Surrogate-model predictions

Crystal; Space group; System; Method; Remark; Result
beta-Si₃N₄; -; defect pair of interstitial iron and a sulfur dopant on a nitrogen site (Feᵢ–S_N); ML-HSE06; shallow levels aren't counted; transition level above valence band (0/-1) 4.22 eV
2H-MoS2; P63/mmc; Ge on Mo's site next to Si on Mo's site; ML-HSE06; -; binding energy (positive if they attract) (Ge_Mo(-2) + Si_Mo(-1) → Ge_Mo–Si_Mo(-3)) -0.41 eV
BN; F4̄3m; defect pair of a titanium dopant on a boron site and an oxygen dopant on a nitrogen site (Ti_B–O_N); ML-HSE06; shallow levels aren't counted; transition level above valence band (+1/0) 3.87 eV
wurtzite AlN; -; defect pair of a tungsten dopant on an aluminum site and a hafnium dopant on an aluminum site (W_Al–Hf_Al); estimated HSE06; -; binding energy (positive if they attract) (Hf_Al(0) + W_Al(-2) → Hf_Al–W_Al(-2)) 1.51 eV
theta-Al₂O₃; -; defect pair of interstitial potassium and a silicon dopant on an aluminum site (Kᵢ–Si_Al); ML-HSE06; -; binding energy (positive if they attract) (Fermi level at the valence band's top) -0.41 eV
zincblende InP; -; defect pair of interstitial sodium and interstitial cobalt (Naᵢ–Coᵢ); surrogate HSE06; -; binding energy (positive if they attract) (Co_i(+1) + Na_i(+1) → Co_i–Na_i(+2)) -0.19 eV
hexagonal La2O3; P-3m1; Cd on La's site next to a vacancy of O; ML-estimated HSE06; shallow levels aren't counted; transition level above valence band (+1/0) 3.96 eV
cubic Sc2O3; Ia-3; S on O's site next to Sr on Sc's site; ML-estimated HSE06; -; binding energy (positive if they attract) (S_O(+2) + Sr_Sc(-1) → S_O–Sr_Sc(+1)) 0.89 eV
zincblende GaAs; -; Vac_As-mediated F_As diffusion, +3 charge state; ML-predicted HSE06; -; migration barrier 2.31 eV
monoclinic ZrO₂; -; defect pair of a molybdenum dopant on a zirconium site and a carbon dopant on an oxygen site (Mo_Zr–C_O); estimated HSE06; shallow levels aren't counted; transition level above valence band (0/-1) 3.56 eV
rhombohedral LaAlO₃; R3̄c; defect pair of an aluminum vacancy defect and a silver dopant on an aluminum site (Vac_Al–Ag_Al); ML-estimated HSE06; shallow levels aren't counted; transition level above valence band (0/-1) 1.08 eV
α-quartz SiO2; P3221; As on Si's site next to Be on Si's site; surrogate HSE06; -; binding energy (positive if they attract) (between neutral defects) 3.96 eV
bromellite (BeO); -; defect pair of an indium dopant on a beryllium site and a hafnium dopant on a beryllium site (In_Be–Hf_Be); estimated HSE06; shallow levels aren't counted; transition level below conduction band (+1/0) 2.54 eV
zincblende CdTe; -; palladium interstitial migration, +2 charge state; ML-r²SCAN; -; migration barrier 0.6 eV
garnet Y₃Al₅O₁₂; -; vanadium interstitial migration, +2 charge state; surrogate r²SCAN; -; migration barrier 1.13 eV
zincblende GaSb; -; cobalt interstitial migration, neutral; ML-r²SCAN; -; migration barrier 0.28 eV
wurtzite GaN; P63mc; Cu on Ga's site next to Mn on Ga's site; ML-predicted HSE06; -; binding energy (positive if they attract) (Cu_Ga(-1) + Mn_Ga(0) → Cu_Ga–Mn_Ga(-1)) 0.53 eV
3C-SiC; -; defect pair of interstitial chlorine and a zinc dopant on a silicon site (Clᵢ–Zn_Si); surrogate HSE06; shallow levels aren't counted; transition level above valence band (0/-1) 0.7 eV
Si2N2O; Cmc21; La on Si's site next to interstitial Cu; ML-predicted HSE06; shallow levels aren't counted; transition level above valence band (+1/0) 1.59 eV
anatase TiO2; I41/amd; Hf on Ti's site next to interstitial Cl; ML-HSE06; shallow levels aren't counted; transition level above valence band (0/-1) 3.24 eV
zincblende SiGe; -; defect pair of a ruthenium dopant on a silicon site and a magnesium dopant on a germanium site (Ru_Si–Mg_Ge), ordered arrangement of the alloy atoms; ML-HSE06; shallow levels aren't counted; transition level above valence band (-1/-2) 1.09 eV
diamond-cubic Ge; -; Vac_Ge-mediated Au_Ge diffusion, +1 charge state; ML-estimated r²SCAN; -; migration barrier 0.91 eV
diamond (C); -; defect pair of interstitial hydrogen and interstitial chlorine (Hᵢ–Clᵢ); surrogate HSE06; -; binding energy (positive if they attract) (between neutral defects) 2.97 eV
monoclinic HfO2; P21/c; Nb on Hf's site next to interstitial K; ML-estimated HSE06; -; binding energy (positive if they attract) (between neutral defects) 1.57 eV
tetragonal rutile SnO₂; -; defect pair of an indium dopant on a tin site and an indium dopant on a tin site (In_Sn–In_Sn); ML-predicted HSE06; -; binding energy (positive if they attract) (Fermi level at mid-gap) -0.39 eV
Cu2O; Pn-3m; interstitial C next to interstitial Cu; ML-HSE06; -; binding energy (positive if they attract) (between neutral defects) 1.93 eV
β-Ga2O3; C2/m; vacancy of Ga next to a vacancy of Ga; surrogate HSE06; shallow levels aren't counted; transition level above valence band (-4/-5) 2.89 eV
cubic Y2O3; Ia-3; W on Y's site next to a vacancy of O; ML-estimated HSE06; -; binding energy (positive if they attract) (between neutral defects) 0.93 eV
GaP; F-43m; Pt migration by the interstitial mechanism, zinc-blende, charge 0; ML-estimated r²SCAN; -; migration barrier 0.69 eV
cubic BAs; F4̄3m; defect pair of interstitial oxygen and a niobium dopant on a boron site (Oᵢ–Nb_B); ML-estimated HSE06; shallow levels aren't counted; transition level above valence band (+2/+1) 0.53 eV
HfZrO₄; Pc; defect pair of an yttrium dopant on a hafnium site and a lithium dopant on a hafnium site (Y_Hf–Li_Hf), ordered arrangement of the alloy atoms; ML-estimated HSE06; shallow levels aren't counted; transition level above valence band (0/-1) 1.1 eV
InGaZnO₄; P2/m; defect pair of interstitial chromium and an aluminum dopant on a gallium site (Crᵢ–Al_Ga), ordered arrangement of the alloy atoms; estimated HSE06; -; binding energy (positive if they attract) (Al_Ga(0) + Cr_i(0) → Al_Ga–Cr_i(0)) 0.08 eV